{"compound": "In0.375Ga0.625As0.375Sb0.625/InSb0.25As0.75 heterojunction, strained to GaSb (001)", "method": "ML-HSE06 + SOC", "remark": "this method failed a lab check", "conduction band offset ΔEc (positive if lower in In0.375Ga0.625As0.375Sb0.625) [eV]": -0.38}
{"compound": "AlP0.1875As0.8125/AlAs heterojunction, strained to AlSb (110)", "method": "ML-HSE06 + SOC", "remark": "this method failed a lab check", "conduction band offset ΔEc (positive if lower in AlAs0.8125P0.1875) [eV]": 0.14}
{"compound": "In0.5625Ga0.4375As/In0.25Ga0.75As on InP(110)", "method": "ML-HSE06 + SOC", "remark": "this method failed a lab check", "conduction band offset ΔEc (positive if lower in In0.5625Ga0.4375As) [eV]": -0.03}
{"compound": "Mg0.625Hg0.375S/Al0.4375In0.5625P heterojunction, strained to GaAs (001)", "method": "ML-HSE06 + SOC", "remark": "this method failed a lab check", "conduction band offset ΔEc (positive if lower in Hg0.375Mg0.625S) [eV]": 0.72}
{"compound": "In0.5625Ga0.4375As0.125P0.875/In0.625Al0.125Ga0.25As0.5P0.5 on GaP(001)", "method": "ML-HSE06 + SOC", "remark": "this method failed a lab check", "conduction band offset ΔEc (positive if lower in In0.5625Ga0.4375As0.125P0.875) [eV]": -0.17}
{"compound": "Ge/Al0.0625Ga0.9375As0.8125P0.1875 on Si0.25Ge0.75(001)", "method": "ML-HSE06 + SOC", "remark": "this method failed a lab check", "conduction band offset ΔEc (positive if lower in Ge) [eV]": 0.09}
{"compound": "Al0.5625In0.4375As/In0.5625Al0.4375As0.75Sb0.25 heterojunction, strained to InP (001)", "method": "ML-HSE06 + SOC", "remark": "this method failed a lab check", "conduction band offset ΔEc (positive if lower in In0.4375Al0.5625As) [eV]": -0.11}
{"compound": "In0.75Ga0.25As0.8125P0.1875/InP0.375As0.625 heterojunction, strained to InP (110)", "method": "ML-HSE06 + SOC", "remark": "this method failed a lab check", "conduction band offset ΔEc (positive if lower in In0.75Ga0.25As0.8125P0.1875) [eV]": 0.06}